Estimated by a model fitted to DFT

{"formula": "Fd-3m Ti2C(110) on Pa-3 PdAs2(110)", "xc": "estimated r²SCAN+rVV10", "work of separation [J m⁻²]": 4.35}
{"formula": "V(110) deposited on AlPO4(10−12) (berlinite structure)", "xc": "estimated r²SCAN+rVV10", "remark": "this method failed a lab check: a work of adhesion's change between two substrates", "work of separation [J m⁻²]": 1.95}
{"formula": "ZrN(100) [Fm-3m] grown on RuGa2(001) [Fddd]", "xc": "estimated r²SCAN+rVV10", "remark": "this method failed a lab check: work of separation", "work of separation [J m⁻²]": 2.24}
{"formula": "Pt3Si(110) [C2/m] grown on V3Sb(110) [Pm-3n]", "xc": "estimated r²SCAN+rVV10", "work of separation [J m⁻²]": 5.33}
{"formula": "NbIr3(100) [Pm-3m] grown on AlSb(100) [F-43m]", "xc": "estimated r²SCAN+rVV10", "remark": "this method failed a lab check: work of separation", "work of separation [J m⁻²]": 3.88}
{"formula": "ZrRu(110) [Pm-3m] grown on NaF(100) [Fm-3m]", "xc": "estimated r²SCAN+rVV10", "remark": "this method failed a lab check: work of separation", "work of separation [J m⁻²]": 0.9}
{"formula": "Pb(111) [Fm-3m] grown on FePd(001) [P4/mmm]", "xc": "estimated r²SCAN+rVV10", "work of separation [J m⁻²]": 2.34}
{"formula": "Ni2Ge(001) [Pnma] grown on YSi2(101) [I4_1/amd]", "xc": "estimated r²SCAN+rVV10", "work of separation [J m⁻²]": 3.4}